Surrogate-model predictions

{"formula": "Co2MnSi (111) (Fm-3m) on a Ni3Sn4 (100) (C2/m) substrate", "xc": "ML-estimated r2SCAN+rVV10", "work of separation per unit area [J m⁻²]": 3.68}
{"formula": "Ga(010) on Al2O3(0001) (corundum structure)", "xc": "ML-estimated r2SCAN+rVV10", "remark": "this method failed a lab check: a work of adhesion's change between two substrates", "interface separation energy [J m⁻²]": 0.92}
{"formula": "LaS (100) (Fm-3m) on a Re (10-10) (P63/mmc) substrate", "xc": "ML-estimated r2SCAN+rVV10", "work of separation per unit area [J m⁻²]": 2.16}
{"formula": "P63/mmc Er(0001) on P3121 BeF2(10-11)", "xc": "ML-estimated r2SCAN+rVV10", "remark": "this method failed a lab check: work of separation", "work of separation per unit area [J m⁻²]": 1.3}
{"formula": "Nb3S4 (10-10) (P63/m) on a BaPd (010) (Cmcm) substrate", "xc": "ML-estimated r2SCAN+rVV10", "work of separation per unit area [J m⁻²]": 1.23}
{"formula": "SmRh (100) (Pm-3m) on a NaYS2 (0001) (R-3m) substrate", "xc": "ML-estimated r2SCAN+rVV10", "remark": "this method failed a lab check: work of separation", "work of separation per unit area [J m⁻²]": 1.08}
{"formula": "Pm-3m Ni3Si(100) on I41/a SrMoO4(001)", "xc": "ML-estimated r2SCAN+rVV10", "remark": "this method failed a lab check: work of separation", "work of separation per unit area [J m⁻²]": 1.22}
{"formula": "Hf (10-10) (P63/mmc) on a Cu6Sn5 (100) (C2/c) substrate", "xc": "ML-estimated r2SCAN+rVV10", "work of separation per unit area [J m⁻²]": 3}